Surrogate-model predictions

| Compound | Symmetry | System | Theory | Remark | Result |
|---|---|---|---|---|---|
| HfO2 | Pca21 | migration of interstitial Co, polar orthorhombic, charge +2 | surrogate r2SCAN | - | migration barrier 2.63 eV |
| 4H-SiC | - | complex of substitutional N on the C sublattice and S in place of one Si atom | ML-predicted HSE06 | - | energy gain upon N_C(+1) + S_Si(+1) → N_C–S_Si(+2) -0.06 eV |
| silicon | - | Lu_Si-Se_Si complex | ML-predicted HSE06 | - | binding energy of the neutral pair 1.85 eV |
| monoclinic ZrO2 | - | nearest-neighbor pair of carbon replacing an oxygen atom and barium in place of one zirconium atom | estimated HSE06 | shallow levels aren't counted | E(+2/-1) − E_VBM 3.34 eV |